Estimates, from a fitted model

# ML-estimated volume per atom [Å³ per atom]; ML-estimated formation enthalpy [eV atom⁻¹]; ML-estimated shear modulus μ [GPa]; ML-estimated thermal conductivity [W/m·K]; ML-estimated Debye temperature [kelvins]
CsBeP3O9: 14.91 -2.61 27.9 1.93 410
SbSeS: 25.4 -0.24 15.1 1.27 190
Ba2SO4F2: 15.61 -3.03 21.8 1.64 280
Rb8NbSi8Sn2O4F6: 22.6 -1.74 20.4 1.10 250
FeSb: 17.70 -0.08 57 5.6 320
Bi13H5Br2O2 (space group P-1): 24.4 -0.21 11.9 1.35 120
K1.94Rb0.06Na3SnP3 (space group Pnma): 26.6 -0.54 14.9 1.19 270
RbF3: 17.86 -1.50 7.1 0.96 180
RbSbPbS4: 28.5 -0.60 10.4 0.73 160
Eu2S4O15: 13.27 -2.09 24.0 3.37 330
Ga8SiIr4: 15.27 -0.48 65 11.4 300
NiV2H18C6Br2O8: 10.46 -0.75 10.6 1.65 310
Li13Sn3Ge2: 17.21 -0.38 24.9 15.3 360
Sr9Ge3As2: 33.1 -0.78 20.5 0.75 230
YH6Cl3N2: 13.73 -1.09 11.0 1.39 290
K3Al0.75Ga0.25O3: 17.61 -2.23 17.8 1.45 340
Cs2GeH8OF6: 13.74 -1.64 6.4 0.63 190
BaH3NO5: 11.59 -1.23 11.5 1.22 270
GdN(MoO4)2: 14.95 -2.15 26.5 1.70 300
KV3Si2O8F2: 11.89 -2.91 58 4.06 530
Na2MnO3: 10.99 -1.95 52 3.11 510
H5C7Br2N2O3F: 12.53 -0.33 6.6 1.67 230
TbOs2Ge2: 17.58 -0.47 62 14.0 270
Cd3Zn0.4Pd0.6N0.89: 17.62 -0.02 37.0 1.74 230